Output of a DFT surrogate for known or invented materials.

When glassy Ni41Mo17B42 is calculated with ML-DFT-r2SCAN (remark: a learned potential made the glass), the density is 7.95 g cm⁻³. We ran ML-r2SCAN+rVV10 on glassy (HfO2)0.448(Al2O3)0.212(ZrO2)0.339 (remark: a learned potential made the glass) and found that its density is 6.49 g cm⁻³. When glassy (Al2O3)0.75(B2O3)0.17(Ta2O5)0.08 is calculated with ML-r2SCAN+rVV10 (remark: a learned potential made the glass), the density is 3.60 g cm⁻³. We ran ML-DFT-r2SCAN on melt-quenched amorphous Mo47Fe38Zr9Sn6 (remark: a learned potential made the glass) and found that its density is 8.79 g cm⁻³.